Machine-learning estimates, not calculations

* ferroelectric orthorhombic HfO$_2$, complex of Ag substituting for Hf and an O-site vacancy: estimated HSE06 E$_b$ (> 0 is attractive) for Ag$_{\mathrm{Hf}}^{1-}$ + V$_{\mathrm{O}}^{2+}$ → (Ag$_{\mathrm{Hf}}$–V$_{\mathrm{O}}$)$^{1+}$ 1.6 eV
* SiC (P63mc), Ru migration by the vacancy mechanism, 4H, on Si's site, paired with a vacancy of Si, charge +2: ML-estimated r2SCAN migration barrier 5.13 eV